Machine-learning estimates, not calculations

With ML-estimated r²SCAN+rVV10, we obtain for a film of copper diselenide (001) on hexagonal boron nitride (0001) (remark: this method failed a lab check: work of separation) a work of separation of 0.27 J/m².